Properties predicted by machine learning for known or invented materials (not calculations)

1. TaN on In2AsP(110): ML-DFT (r2SCAN) interfacial energy γ -0.3 J/m²
2. ordered In0.5Ga0.5P (space group P-4m2, No. 115), Ge-for-P substitution (Ge_P): an ML model of the study of a defect (r2SCAN, against HSE06's band edges) (remark: further charges may be stable) defect formation energy at mid-gap under the most favorable growth conditions 0.6 eV
3. Bi4SbS3 (space group Pmmm, No. 47): ML-r2SCAN+rVV10 shear modulus of elasticity 16 GPa
4. CaNb3O6(1 0 1) surface (space group Immm, No. 71): ML-DFT (r2SCAN) surface energy 1.1 J/m²
5. solid solution of lead in silver at a temperature of 500 K: ML-DFT (r2SCAN) ΔG_seg (bulk → GB) -0.3 eV
6. ZrFe4Ga (space group F-43m, No. 216): ML-r2SCAN, quasi-harmonic to first order direction-averaged linear expansion coefficient αL(300 K) computed with the r2SCAN functional 13 ppm/°C
7. melt-quenched amorphous Ni0.48Zr0.37B0.15: ML-DFT (r2SCAN) (remark: a learned potential made the glass) mass density (ρ) 7.5 g cm⁻³
8. Ag2BiNbO6 (space group R3, No. 146), at 300 kelvin: ML-r2SCAN+U lattice contribution to thermal conductivity in the isotopically pure limit 1.2 W/m-K
9. SrAu4Ge4 (space group I4/m), (001) surface: ML-DFT (r2SCAN) E_vac − EF 4.1 eV
10. YScO3/Sr0.5Pb0.5HfO3 on AgTaO3(001): an ML model of a dielectric-dependent hybrid + SOC (remark: this method failed a lab check) conduction band offset (Sr0.5Pb0.5HfO3 relative to YScO3) -2.0 eV
11. Mn3Si14Sn8Ru35 (space group Pbam, No. 55): ML-DFT (r2SCAN) plasma frequency 2.2 eV
12. Ga2O3 (space group C2/m, No. 12), Ca-for-Ga substitution (Ca_Ga): ML-hybrid DFT (HSE06) (remark: further charges may be stable) donor level (+/0) above Ev 0.4 eV
13. Ti5GeSb2(1 1 2) surface (space group I4/mcm, No. 140): ML-DFT (r2SCAN) surface energy 1.6 J/m²
14. glassy P0.6Ti0.4O2.3: ML-r2SCAN+rVV10 (remark: a learned potential made the glass) mass density (ρ) 3.0 g cm⁻³
15. Nb2Fe2Ge3B2Mo2(1 1 0) surface (space group P4/m, No. 83): ML-DFT (r2SCAN) E_vac − EF 4.6 eV
16. Ag2CdGeO4 (space group I-4, No. 82), temperature: 300: ML-DFT (r2SCAN) average lattice thermal conductivity κL at room temperature without isotope scattering (Boltzmann transport equation, r2SCAN) 0.5 W/m-K
17. Na2LiTiF6 (space group P2_1/c, No. 14): ML-r2SCAN+U bulk modulus B 55 GPa
18. La5Ru2Ag2 (space group Cmce): ML-DFT (r2SCAN) plasma frequency 2.1 eV
19. Be2AlPN4 (space group P-4m2, No. 115), antisite Be on the N sublattice (Be_N): ML-DD-RSH-CAM (remark: further charges may be stable) donor level (+/0) above Ev 3.6 eV
20. Zn2SiS4 (space group I-4, No. 82): ML-DFT (r2SCAN) effective mass of electrons 0.4 mₑ
21. Li3Hg5Bi (space group P-62m): ML-DFT (r2SCAN) predicted Eg 0.0 eV
22. AlSnTaO6(1 0 1) surface (space group P2_1, No. 4): ML-DFT (r2SCAN) E_vac − E_VBM 7.6 eV
23. TaGe2 in contact with InAlAs2(110): ML-DFT (r2SCAN) interfacial energy γ 1.2 J/m²
24. Cd3Ru2O4 (space group P2_1/m, No. 11): ML-r2SCAN+U bulk modulus B 125 GPa